Estimates, from a fitted model

ML-estimated enthalpy of formation ΔH_f (Ga2Mo): -0.20 eV/atom

OK so Si0.5SeSb0.5 has an ML-estimated band gap energy of 1.49 eV.

IIRC the ML-estimated energy gap of CuPb0.8Ca0.2Se2 (I-42d) is around 1.03 eV.

Cu3Mg2Te5 is described by an ML-estimated isotropic shear modulus of 25.7 GPa.

N2Sr3 — ML-estimated formation enthalpy: -0.70 eV/atom

In contrast, Ba2MgO8V2 has an ML-estimated E_g of 3.5 eV.

Per our discussion, BeNa2Se6Si2 has an ML-estimated band gap of 2.46 eV.

We study Ca0.1Hg0.9Se, whose ML-estimated band gap is 0.80 eV.

pretty sure the ML-estimated bandgap of Ag3SBr0.65I0.35 is 0.95 eV

Working with Ba0.9O0.1Co1.86P2? Remember its ML-estimated resistivity is 170 μΩ cm.

For BaBi2O4: ML-estimated highest phonon frequency ≈ 630 cm⁻¹

If I recall correctly, NaAg3Te2 has an ML-estimated coefficient of thermal conductivity of 0.34 W/(m K).